Rough figures, taken from calculations and perturbed at random.

Checked the approximate r2SCAN (VASP, unrelaxed) ΔΦBn for the tin dopant replacing silicon at site 3 of atomic plane 3 (coordinated by 4 Si) at the interface between silicon and amorphous Mo0.33Si0.67, sample 2 and got 0.12 eV.
In the case of the amorphous Ti0.50(Si,Ge)0.50 contact to Si0.5Ge0.5 with Si replaced by As at film site 7 (neighbouring atoms 7 Ti, 2 Ge and 1 Si, wide sample 3), the ΔΦBn from approximate r2SCAN (VASP, relaxed) is -0.03 eV.
Note that the approximate HSE06+SOC ΔΦBn for the Sb dopant occupying void site 1, surrounded by 4 Ti and 5 Si atoms, in the film of amorphous-Ti0.50Si0.50-on-Si contact sample 23 is about 0.0 eV.
At the approximate r2SCAN (VASP, relaxed) level, the ΔΦBn for substitutional B on Si site 7 (4 Ti, 2 Ge and 2 Si neighbors) in the amorphous Ti0.33(Si,Ge)0.67 contact layer on Si0.5Ge0.5 (sample 4) is 0.1 eV.
At the approximate r2SCAN (VASP, relaxed, k points: 4, spin orbit: False) level, the ΔΦBn for the indium dopant replacing silicon at site 4 of atomic plane 4 (coordinated by 4 Si) at the interface between silicon and amorphous Pt0.50Si0.50, sample 3 is about -0.21 eV.
With approximate HSE06 (VASP, unrelaxed), the ΔΦBn for P_Si at the a-Ti0.50Si0.50/Si contact (sample 26, plane 2, site 2, neighbours: 1 Ti, 4 Si) is about -0.14 eV.
In this work, the ΔΦBn for Sb_Si at the a-Ni0.50Si0.50/Si contact (sample 4, plane 1, site 1, neighbours: 1 Ni, 3 Si) at the approximate r2SCAN (VASP, relaxed, k points: 4, spin orbit: False) level is -0.43 eV.
With the approximate HSE06+SOC functional, the ΔΦBn for substitutional Al on Si site 1 (2 Ge and 2 Si neighbors) in layer 2 of the a-Ti0.62(Si,Ge)0.38/Si0.5Ge0.5 interface (sample 2) works out to 0.12 eV.
The approximate r2SCAN (VASP, relaxed, spin orbit: False) number for the ΔΦBn of substitutional Sb on Si site 1 (2 Ti and 2 Si neighbors) in the film of the amorphous Ti0.50Si0.50/Si contact (sample 12) is about -0.14 eV.
For the ΔΦBn of substitutional Se on Ge site 7 (4 Ti and 1 Ge neighbors) in the film of the amorphous Ti0.50Ge0.50/Ge contact (sample 2), approximate r2SCAN (Ansatz, on VASP's structure) yields 0.12 eV.
Going by approximate r2SCAN (VASP, unrelaxed, k points: 4), the ΔΦBn for substitutional Ga on Si site 5 (6 Ti and 3 Si neighbors) in the film of the amorphous Ti0.50Si0.50/Si contact (sample 2) should be about 0.1 eV.
For a system consisting of Sn for Si in plane 4 (site 3, with 4 Si as neighbours) at a contact of amorphous Ni0.50Si0.50 on Si, sample 4, the approximate HSE06 (VASP, unrelaxed) ΔΦBn is 0.0 eV.
We report the approximate r2SCAN (VASP, relaxed) ΔΦBn for substitutional P on Si site 9 (4 Ti, 1 Ge and 1 Si neighbors) in the amorphous Ti0.50(Si,Ge)0.50 contact layer on Si0.5Ge0.5 (sample 6) as 0.2 eV.
Checked the approximate HSE06+SOC ΔΦBn for the P dopant occupying void site 3, surrounded by 1 Ti and 6 Si atoms, in the film of amorphous-Ti0.50Si0.50-on-Si contact sample 22 and got about -0.2 eV.
If approximate r2SCAN (VASP, relaxed, spin orbit: False) is used for the indium dopant replacing silicon at site 1 of atomic plane 2 (coordinated by 4 Si) at the interface between silicon and amorphous Ti0.62Si0.38, sample 1, the resulting ΔΦBn is about 0.03 eV.
The entry for the As dopant occupying void site 3, surrounded by 4 Ti and 4 Si atoms, in the film of amorphous-Ti0.50Si0.50-on-Si contact sample 17 records the approximate HSE06+SOC ΔΦBn as about -0.14 eV.
Question: For P for Ge in plane 4 (site 4, with 3 Ge and 1 Si as neighbours) at a contact of amorphous Ti0.50(Si,Ge)0.50 on Si0.5Ge0.5, sample 4, what is the ΔΦBn in approximate r2SCAN (VASP, relaxed)? Answer: -0.5 eV.
We report the approximate HSE06+SOC ΔΦBn for the antimony dopant replacing silicon at site 1 of atomic plane 3 (coordinated by 4 Si) at the interface between silicon and amorphous Ti0.50Si0.50, sample 17 as -0.38 eV.
